Estimated by a model fitted to DFT

Within estimated HSE06, a complex of barium replacing a silicon atom and an oxygen vacancy in orthorhombic Si2N2O is found to have a binding energy (positive if they attract) (Ba_Si(-1) + v_O(0) → Ba_Si–v_O(-1)) of 3.16 eV.
The first-neighbour pair formed by Mo on the Hf sublattice and F at a site normally held by O in monoclinic HfO2 was studied in ML-estimated HSE06, where its energy released by the reaction F_O(+1) + Mo_Hf(0) → F_O–Mo_Hf(+1) equals -0.01 eV.
Within surrogate HSE06, Si substituting for In beside Li in place of one Zn atom in InGaZnO4 in P2/m (an ordered alloy) is found to have an energy gain upon Li_Zn(0) + Si_In(+1) → Li_Zn–Si_In(+1) of 0.33 eV.
Si on N's site next to W on Al's site in wurtzite AlN was studied in ML-predicted HSE06, where its charge-conserving binding energy for Si_N(0) + W_Al(+1) → Si_N–W_Al(+1) equals 2.46 eV.